Formula; Symmetry; System; Theory; Remark; Result
MgSiP2; #14; temperature: 300; ML-DFT (r2SCAN); -; direction-averaged phonon thermal conductivity of the isotopically pure crystal at 300 K from the Boltzmann transport equation with r2SCAN 13.8 W/(m·K)
Hf-La-Zr-O-N glass (cation ratio Hf:La:Zr = 47:27:26, N/(N+O) = 0.43); -; -; ML-r²SCAN with HSE06's shift; "a learned potential made the glass; this method failed a lab check"; predicted Tauc optical gap 3.24 eV
Co (10-10)/BiOCl monolayer; -; -; ML-r²SCAN+rVV10 with HSE06 band edges; this method failed a lab check; Schottky barrier Φn -0.36 eV
Pnnm FeP2(010) on P63/mmc WSe2(0001); -; -; ML-r²SCAN+rVV10 with HSE06 band edges; -; valence band offset of FeP2 with respect to WSe2 -0.98 eV
Pb10H10Br6N2O2U; #2; -; ML-r²SCAN+rVV10; -; modulus of rigidity 9.6 GPa
PtAuGe; #198; -; ML-hybrid DFT (HSE06); -; predicted band gap Eg 0.00 eV
ZrGe2/O-terminated diamond (110) Schottky contact; -; -; ML-r²SCAN with HSE06 band edges; this method failed a lab check; Schottky barrier Φn 3.61 eV
Co2Be2Si; I4/mmm; (001) surface; ML-DFT (r2SCAN); -; surface formation energy 2.01 J m⁻²
Gd4Se2SN2; R3; -; ML-DD-r²SCANH with spin-orbit coupling; -; predicted band gap Eg 2.66 eV
Gd2BCrO6; #14; -; ML-hybrid DFT (HSE06); -; predicted band gap Eg 4.69 eV
SiCN glass (atomic ratio Si:C:N = 15:65:20, ρ = 3.011 g/cm³); -; -; ML-r²SCAN+rVV10; a learned potential made the glass; ΔEf 0.14 eV per atom
Bi2S6O21; #2; O-site N; ML-hybrid DFT (HSE06); further charges may be stable; trap level Et − Ev (0/1-) 1.87 eV
V6MgCaAs8; #164; -; ML-DFT (r2SCAN); -; modulus of rigidity 57 GPa
Al2CdGeN4; #129; -; ML-DFT (r2SCAN); without LO-TO splitting; highest phonon wavenumber at q = 0 (without LO–TO splitting) 831 cm-1
RhIrF7; #14; -; ML-r²SCAN+rVV10; -; B0 56 GPa
Ru12TiSc4Zr2Hf2Ca3; #10; -; ML-DFT (r2SCAN); -; predicted band gap Eg 0.00 eV
Ra2SiO4; #62; Ra-site Ni; ML-r²SCAN with HSE06 band edges; further charges may be stable; trap level Et − Ev (1+/0) 1.12 eV
Pd8GeBi2; #12; -; ML-DFT (r2SCAN); -; enthalpy of formation -0.28 eV per atom
Ag3GeTe; #13; -; ML-DFT (r2SCAN); -; enthalpy of formation 0.05 eV per atom
Ge–Te–Se glass (46 at.% Ge, 44 at.% Te and 10 at.% Se); -; -; ML-r²SCAN+rVV10; a learned potential made the glass; Young's modulus (Y) 27.6 GPa
(01-15) InCo2Fe2 surface; #166; -; ML-RPBE; -; HCOO adsorption energy (RPBE) -1.26 eV
(11-3) Rh3Sc2Si5 surface; #15; -; ML-BEEF-vdW, on RPBE's structures; -; energy of adsorption Ead of hydrogen at the BEEF-vdW level -0.26 eV
Al2VO4; P-3m1; -; ML-r²SCAN+U, with HSE06's ε∞; -; total (electronic + ionic) dielectric constant 6.8
(11-3) GaTiRh2 surface; #12; -; ML-DFT (r2SCAN); -; H adsorption energy (r2SCAN) -0.70 eV
BSiAlOx glass (B:Si:Al = 53:40:7); -; -; ML-r²SCAN+rVV10; a learned potential made the glass; ΔEf -2.75 eV per atom
AuFePO4; P-6; -; ML-r²SCAN+U; without LO-TO splitting; highest phonon wavenumber at q = 0 (without LO–TO splitting) 1128 cm-1
amorphous Zn71Sb13Si8Ge8 oxide; -; -; ML-r²SCAN+rVV10; a learned potential made the glass; Young's modulus (Y) 93 GPa
Ge–Sb–Te glass (31 at.% Ge, 22 at.% Sb and 47 at.% Te); -; -; ML-r²SCAN+rVV10; a learned potential made the glass; ρ 5.69 g/cm^3
YSn3/β-Ga2O3 (100) Schottky contact; -; -; ML-r²SCAN with HSE06 band edges; this method failed a lab check; Schottky barrier Φn 0.28 eV
SnGa2Br6; #146; -; ML-r²SCAN+rVV10; without LO-TO splitting; highest phonon wavenumber at q = 0 (without LO–TO splitting) 256 cm-1
C2/m Ni3Sn4(001) on R3m RbIO3(11-20), fit 2; -; -; ML-r²SCAN+rVV10; this method failed a lab check; separation work 0.60 J m⁻²
CsFeSe2O8; #12; -; ML-r²SCAN+U and HSE06; -; total (electronic + ionic) dielectric constant 8.2